Approximate values from a learned model for known or invented materials (not simulated directly):

Ti₂Ga/AlGaAs₂ (001) interface by ML-r2SCAN => interface energy 0.44 J/m²
amorphous Ge49Sb23Te24Se4 by ML-r²SCAN with HSE06's shift (remark: a learned potential made the glass; this method failed a lab check) => estimated Tauc gap 0.29 eV
a-Al₂O₃-La₂O₃-SiO₂ (31.4 mol% La₂O₃ and 9.5 mol% SiO₂, balance Al₂O₃) by an ML model of a learned potential => density 4.22 g/cm³
thallium lanthanum telluride (TlLaTe₂) (space group R-3m) by ML-r²SCAN and r²SCAN+rVV10 => static dielectric constant 19.5
antimony (Sb) (space group R-3m), isolated Ba solute atom by ML-r²SCAN+rVV10 => heat of solution from its element -1.11 eV
Mg-Zr-Zn-Ir compound Mg₇Zr₂ZnIr₁₀ (space group P3m1) by ML-HSE06 => estimated band gap 0.00 eV
calcium cadmium telluride (CaCdTe₂) (space group I-42d), (102)-oriented surface by ML-r²SCAN+rVV10 => ionization potential 5.61 eV
CaYSi₂O₇ (space group C2) by ML-HSE06 => estimated band gap 1.87 eV
nickel indium telluride (Ni₄In₃Te₅) (space group R3) by ML-r2SCAN => resistivity at 300 K 41.8 μΩ cm
Ti₄In₂GeW₂N₃ (space group P6₃mc), neutral N vacancy, under nitrogen-rich conditions by ML-r2SCAN => formation energy 3.04 eV
Ni₅₆B₃₅Ta₉ metallic glass by ML-r2SCAN (remark: a learned potential made the glass) => formation energy -0.21 eV/atom
Co₇₀P₁₅C₈Nb₇ metallic glass by ML-r2SCAN (remark: a learned potential made the glass; the modulus is about 15% above a fully relaxed glass's) => Young's modulus 168 GPa
Pb (111) in contact with V₂C (111) (ζ-Fe2N structure) by ML-r²SCAN+rVV10 (remark: this method failed a lab check) => work of separation 2.02 J/m²
SrHfO₃–KTaₓNb₁₋ₓO₃ (x = 0.5) heterointerface, pseudomorphic on Ba₀.₅Sr₀.₅ZrO₃(001) by an ML model of a dielectric-dependent hybrid with spin–orbit coupling (remark: this method failed a lab check) => hole barrier from the first layer into the second -0.65 eV
scandium copper germanide (Sc₂CuGe₂) (space group C2/m), (001)-oriented surface by ML-r2SCAN => surface energy 1.26 J/m2
Ir3Zn4 (space group P63/m), (0001) surface by ML-r2SCAN => adsorption energy of Cl by r2SCAN -1.23 eV
tetragonal TaO₂ (100)/cubic CsPbCl₃ (110) interface by ML-r²SCAN+rVV10 with HSE06 band edges (remark: this method failed a lab check) => electron barrier 0.02 eV
Tl2Al4O7 (space group P-1) by ML-PBEsol => estimated band gap 2.87 eV
a-Te₆₇Se₁₈Sb₁₅ by ML-r²SCAN+rVV10 (remark: a learned potential made the glass) => density 5.65 g/cm³
MgSiO3 (space group Pnma), (001) surface, from the bulk band edges by ML-HSE06 => ionization potential 8.26 eV
Ba4Au2BiSb (space group P4/mmm) by ML-r2SCAN => hole mass 0.36 m_e
zirconium chromium gallium carbide (Zr₂Cr₂GaC₃) (space group P6₃/mmc), (10-12)-oriented surface by ML-r2SCAN => surface energy 2.04 J/m2
OsSi7O16 (space group P1) by ML-r²SCANh => static dielectric constant 4.35
KYbSc₆S₂O₉ (space group C2/c) by ML-HSE06 => electronic permittivity 4.02